Estimates, from a fitted model

For each compound: ML-estimated effective electron mass [m₀]; ML-estimated Young's modulus [GPa]; ML-estimated formation enthalpy [eV/atom]; ML-estimated bulk modulus B [GPa]
S<sub>3</sub>SnSr: 0.67 70 -1.32 59
Ga<sub>5</sub>KSe<sub>8</sub>: 0.205 46.1 -0.88 32.0
Ag<sub>0.7</sub>Cs<sub>0.3</sub>Cl: 0.472 15.0 -1.14 16.7
cubic AgH (Fm-3m): 0.478 53 0.19 57
GaAuI6: 0.95 16.1 -0.35 11.4
Ga<sub>3</sub>O<sub>6</sub>Y: 0.337 200 -2.69 164
As<sub>0.05</sub>Se<sub>0.95</sub>: 0.358 23.3 0.02 15.5
Nd<sub>0.013</sub>TePb<sub>0.987</sub>: 0.056 60 -0.38 41.1
As<sub>2</sub>CdTi: 0.53 62 -0.45 64
Na4Ga14O23: 0.349 101 -2.22 91
Cd<sub>1.104</sub>Pb<sub>0.046</sub>In<sub>1.7</sub>Sn<sub>0.15</sub>O<sub>4</sub>: 0.227 130 -1.72 157
KSe: 0.472 22.5 -1.10 18.3
LiBS2: 0.480 66 -0.98 56
Zn<sub>0.62</sub>Cd<sub>0.38</sub>Se: 0.128 61 -0.80 59
AgGa<sub>5</sub>S<sub>8</sub>: 0.262 61 -0.85 48.5
Gd<sub>2</sub>S<sub>5</sub>Si: 2.69 79 -1.81 68
NSbTe: 0.182 55 0.18 39.0
C0.95Pd0.05: 0.86 216 0.16 130
Cd<sub>0.85</sub>Mn<sub>0.6</sub>In<sub>1.1</sub>Pb<sub>0.45</sub>O<sub>4</sub>: 0.70 140 -1.68 157